Rough figures, taken from calculations and perturbed at random

| formula | space group | system | theory | remark | result |
|---|---|---|---|---|---|
| α-Al2O3 | R-3c | Ca on Al's site next to a vacancy of O | approximate HSE | - | complex binding energy (neutral pair from neutral constituents, positive if bound) 4.69 eV |
| wurtzite GaN | - | interstitial gallium next to phosphorus on the nitrogen site | approximate HSE | - | complex binding energy ((P_N–Ga_i) (q = +1) from P_N (q = 0) + Ga_i (q = +1), positive if bound) 0.63 eV |
| HfSiO4 | I41/amd | oxygen monovacancy next to phosphorus on the silicon site | approximate HSE | - | complex binding energy ((P_Si–V_O) (q = +3) from P_Si (q = +1) + V_O (q = +2), positive if bound) -1.18 eV |
| monoclinic HfO2 | P21/c | N on O's site next to interstitial Li | approximate HSE | - | (+2/0) transition level above the valence band 1.31 eV |
| diamond cubic Si | Fd-3m | Ge on Si's site next to interstitial N | approximate HSE | - | (+1/0) donor level above the valence band 0.23 eV |
| bixbyite Sc2O3 | - | diffusion of interstitial hydrogen, q = +1 | approximate r²SCAN | - | three-dimensional migration energy 1.46 eV |
| cubic Y2O3 | Ia-3 | hafnium on the yttrium site next to calcium on the yttrium site | approximate HSE | - | complex binding energy ((Ca_Y–Hf_Y) (q = 0) from Ca_Y (q = -1) + Hf_Y (q = +1), positive if bound) 0.44 eV |
| c-BN | - | silicon on the boron site next to oxygen on the nitrogen site | approximate HSE | - | (+2/0) transition level above the valence band 3.91 eV |
| monoclinic ZrO2 | P21/c | oxygen monovacancy next to silicon on the zirconium site | approximate HSE | - | complex binding energy ((Si_Zr–V_O) (q = -1) from Si_Zr (q = -1) + V_O (q = 0), positive if bound) 1.11 eV |
| 4H-SiC | - | vanadium on the silicon site next to phosphorus on the carbon site | approximate HSE | - | complex binding energy ((P_C–vanadium_Si) (q = 0) from P_C (q = +1) + vanadium_Si (q = -1), positive if bound) 1.31 eV |
| beta-Si3N4 | - | titanium on the silicon site next to phosphorus on the silicon site | approximate HSE | - | complex binding energy (neutral pair from neutral constituents, positive if bound) 2.01 eV |
| bixbyite In2O3 | - | zirconium on the indium site next to molybdenum on the indium site | approximate HSE | - | complex binding energy ((Mo_In–Zr_In) (q = +4) from Mo_In (q = +3) + Zr_In (q = +1), positive if bound) -0.66 eV |
| anatase TiO2 | I41/amd | titanium monovacancy next to an oxygen monovacancy | approximate HSE | - | complex binding energy (E_F at the CBM, positive if bound) 0.92 eV |
| low quartz (SiO2) | - | hydrogen interstitial next to an oxygen monovacancy | approximate HSE | v_O–H_i(+3) is lower with its parts further apart; v_O–H_i(+3) may not be converged | (+3/+1) transition level above the valence band 1.26 eV |
| wurtzite AlN | - | zirconium on the aluminum site next to germanium on the aluminum site | approximate HSE | - | complex binding energy ((Ge_Al–Zr_Al) (q = -1) from Ge_Al (q = -1) + Zr_Al (q = 0), positive if bound) 1.71 eV |
| β-Ga2O3 | - | diffusion of interstitial silver, q = +1 | approximate HSE | - | E_m along [0 1 0] 0.23 eV |
| zinc-blende GaAs | F-43m | O on As's site next to Zn on Ga's site | approximate HSE | - | complex binding energy ((O_As–Zn_Ga) (q = 0) from O_As (q = +1) + Zn_Ga (q = -1), positive if bound) 0.84 eV |
| diamond-cubic C | - | diffusion of interstitial vanadium, q = +1 | approximate r²SCAN | - | three-dimensional migration energy 2.59 eV |
| InGaZnO4 | P2/m | Br migration by the interstitial mechanism, ordered crystalline, charge -1 | approximate HSE | r2SCAN's barrier changed by -0.40 eV from the smaller supercell to the larger, so it may not be converged in the cell's size; In r2SCAN another form that isn't compact lies up to 0.2 eV below the one that the barrier counts from | E_m along [0 1 0] 1.08 eV |
| zinc-blende InP | - | diffusion of interstitial platinum, q = 0 | approximate HSE | - | three-dimensional migration energy 0.99 eV |
| ordered Hf0.5Zr0.5O2 | Pc | hydrogen interstitial next to carbon on the oxygen site, an ordered alloy | approximate HSE | - | (-1/-3) transition level above the valence band 5.17 eV |
| diamond-cubic Ge | Fd-3m | substitutional nitrogen next to substitutional aluminum | approximate HSE | - | complex binding energy ((Al_Ge–N_Ge) (q = -2) from Al_Ge (q = -1) + N_Ge (q = -1), positive if bound) 1.24 eV |
| zinc-blende AlAs | - | diffusion of interstitial antimony, q = +1 | approximate r²SCAN | - | three-dimensional migration energy 1.18 eV |